Calculated results with some random noise added

monoclinic HfO2 (P21/c), W at a site normally held by Hf and substitutional S on the O site on neighbouring sites by approximate HSE06 (remark: a level of S_O–W_Hf may be missing) → binding energy of the +2 complex 0.03 eV
sapphire (Al2O3), 1NN complex of La substituting for Al with the Mg_Al substitutional defect by approximate HSE06 → binding energy at E_F = mid-gap -0.02 eV
germanium, one Al atom in place of a host Ge atom and the In_Ge substitutional defect on neighbouring sites by approximate HSE06 → pair binding energy (Al_Ge(-1) + In_Ge(-1) + h⁺ → Al_Ge–In_Ge(-1)) -0.28 eV
β-Ga2O3, nearest-neighbor pair of an oxygen atom at an interstitial site and substitutional silicon on the gallium sublattice by approximate HSE06 → binding energy associated with Si_Ga(+1) + O_i(0) → Si_Ga–O_i(+1) 0.33 eV
bixbyite Sc2O3, N on O's site next to a vacancy of Sc by approximate HSE06 → neutral complex dissociation energy 4.34 eV
HfZrO4 (Pc), complex of C on the O site and a N atom occupying an O site, an ordered alloy by approximate HSE06 (remark: the host may rearrange around C_O–N_O(+7); C_O–N_O(+7) may not be converged; C_O–N_O(+5) may not be converged; a level of C_O–N_O may be missing) → +7/+5 level, VBM-referenced 0.98 eV
wurtzite AlN (P63mc), zinc at an aluminum site by approximate HSE06 → charge transition level (+1/0) below the conduction band minimum 5.86 eV
4H-SiC, B-on-C substitution directly beside the As_Si substitutional defect by approximate HSE06 → E(+1/0) − E_VBM -0.43 eV
crystalline InGaZnO4, with Ga and Zn ordered in rows, complex of Hf at an In site and a Ga vacancy by approximate HSE06 (remark: Hf_In–v_Ga can rearrange into a lower defect; the host may rearrange around v_Ga(0); v_Ga can rearrange into a lower defect) → charge-neutral pair binding energy 1.94 eV
A-type La2O3, substitutional Y on the La site next to the La monovacancy by approximate HSE06 (remark: the host may rearrange around Y_La–v_La(0); the host may rearrange around v_La(0)) → binding energy (positive if they attract) (Fermi level at the host's own trapped hole's level) -0.1 eV
ZnSe (F-43m), In_Zn-V_Zn pair [-1], zinc-blende by approximate r2SCAN → migration barrier (in all three dimensions) 1.43 eV
silicon, complex of B on the Si sublattice and the Al-on-Si substitution at nearest-neighbour separation by approximate HSE06 (remark: Al_Si–B_Si(0) may not be converged) → 0/-1 level, VBM-referenced 0.29 eV